Q: What does ML-DD-RSH-CAM with spin-orbit coupling give for Na2Ca2VSb3 (space group Pnma)?
A: The predicted Eg is 0.85 eV.

Task: estimate the ML-hybrid DFT (HSE06) result for KLiCdS₂ (space group I4̄m2).
Answer: predicted Eg 2.99 eV

Task: estimate the ML-DFT (r2SCAN) result for NaSrGaF₆ (space group Cm).
Answer: effective hole mass 14.1 mₑ

Q: What does ML-hybrid DFT (HSE06) give for LaCI (space group R3̄m)?
A: The predicted Eg is 0.00 eV.

Q: What does ML-r2SCAN+rVV10 give for the (131) surface of Sr2Y3Te6 (space group C2/m)?
A: The WF is 3.11 eV.

Q: What does an ML model of a learned potential give for amorphous La64Si28Sr8 oxynitride with 8% N?
A: The density is 5.29 g/cm³.

Q: What does an ML model of the study of a defect (r2SCAN, against HSE06's band edges, with one trapped carrier's self-interaction removed) give for a Li substitutional on Be in BeIn₂SiN₄ (space group I4̄2m) (remark: further charges may be stable)?
A: The ΔHf of the defect at EF = E_VBM + Eg/2 in its most favorable growth limit is 0.87 eV.

Q: What does ML-DFT (r2SCAN) give for HoCo₂Rh₂B (space group Cmm2)?
A: The G is 78 GPa.

Task: estimate the ML-r2SCAN+rVV10 result for Tl₃UDy₂Te₆ (space group P2).
Answer: CBM effective mass 0.84 mₑ

Task: estimate the ML-DFT (r2SCAN) result for PtIn₂/ZnSe(001).
Answer: interfacial energy 0.85 J/m2

Task: estimate the ML-HSE06 on a learned potential's paths result for Al vacancy (V_Al) diffusion in Al₂S₃ (aluminium sulphide) (space group R3̄c) (ion charge: 3, path: the easiest).
Answer: migration energy barrier 1.23 eV

Task: estimate the ML-HSE06 + SOC result for the InₓGa₁₋ₓP (x = 0.8125)/GaAs₁₋ₓSbₓ (x = 0.8125) interface (substrate: MgS₀.₅Te₀.₅(110)) (remark: this method failed a lab check).
Answer: VBO (In₀.₈₁₂₅Ga₀.₁₈₇₅P − GaAs₀.₁₈₇₅Sb₀.₈₁₂₅) -0.85 eV

Task: estimate the ML-r2SCAN+rVV10 result for the (20-1) surface of Ba4N2Te (space group Cc).
Answer: surface energy γ 0.51 J/m2

Q: What does ML-r2SCAN+rVV10 give for AgIn₅Se₈(001)/AgGaSe₂(101) (remark: this method failed a lab check)?
A: The work of separation is 0.38 J/m2.

Task: estimate the ML-DFT (r2SCAN) result for K₂NaTlSn₂O₆ (space group Cm).
Answer: G 39.4 GPa

Q: What does ML-r2SCAN+rVV10 give for the Cu₃Au(111)/Ti-ended TiB₂(0001) interface (remark: this method failed a lab check)?
A: The work of separation is 4.25 J/m2.

Q: What does ML-DFT (r2SCAN) give for ZrZnB (space group P6̄2m)?
A: The bulk modulus K is 163 GPa.

Q: What does ML-r2SCAN+rVV10 with HSE06 band edges give for the NiAl(110)/β-gallia-type Al₂O₃(100) interface?
A: The n-SBH is 2.78 eV.

Task: estimate the ML-DFT (r2SCAN) result for Mn₂AlC (space group R3m) (remark: without LO-TO splitting).
Answer: highest-frequency Γ mode without LO–TO splitting 641 cm-1

Q: What does ML-hybrid DFT (HSE06) give for amorphous Ge16Sb15Si4Ga48S17 (remark: a learned potential made the glass)?
A: The predicted band gap Eg excluding band-tail states is 1.71 eV.

Q: What does ML-r2SCAN+rVV10 give for P63/mcm Sc5Si3(0001) on Fd-3m ZnGa2O4(100), fit 3 (remark: this method failed a lab check)?
A: The work of separation is 4.05 J/m2.

Task: estimate the ML-r2SCAN with HSE06 band edges result for Be vacancy in Mg3Be6ZnCd2Se12 (space group P-1) (in the growth that favours it most) (remark: further charges may be stable).
Answer: formation energy ΔEf with the Fermi level at the center of the bandgap 0.58 eV

Task: estimate the ML-DFT (r2SCAN) result for DyY3Al4Zn8 (space group Ima2).
Answer: plasma frequency 3.59 eV

Q: What does ML-r2SCAN+rVV10 give for the Tl(0001)/V₂C(110) interface (remark: this method failed a lab check)?
A: The work of separation is 2.06 J/m2.

Q: What does ML-DFT (r2SCAN) give for amorphous HfO₂ with a crystalline Ru₃Ni overlayer (remark: a learned potential made the glass)?
A: The unrelaxed W_sep is 1.54 J/m2.

Task: estimate the ML-DFT (r2SCAN) result for amorphous (B₂O₃)₀.₂₆₄(SiO₂)₀.₄₅₇(Al₂O₃)₀.₁₆₄(TiO₂)₀.₁₁₄ (remark: a learned potential made the glass).
Answer: low-frequency dielectric constant 4.91

Task: estimate the ML-hybrid DFT (HSE06) result for KCu2NbSe4 (space group Ama2).
Answer: predicted Eg 2.29 eV

Q: What does ML-DFT (r2SCAN) give for La2O3 (space group Pnma) (remark: without LO-TO splitting)?
A: The highest-frequency Γ mode without LO–TO splitting is 540 cm-1.

Task: estimate the ML model of a learned potential result for amorphous Si₀.₄₉Al₀.₃₂La₀.₁₉O₁.₂₆₉N₀.₃₁₇.
Answer: density 3.55 g/cm³

Q: What does ML-DFT (r2SCAN) give for Mn3Ga2SiRh4Au5 (space group P4/mmm)?
A: The G is 47.3 GPa.

Task: estimate the ML-DFT (r2SCAN) result for the (10-12) surface of Zr5TaC6 (space group P-3m1).
Answer: surface energy γ 1.70 J/m2

Q: What does ML-DFT (r2SCAN) give for BeAl4BC2O12 (space group P2/m)?
A: The CBM effective mass is 6.9 mₑ.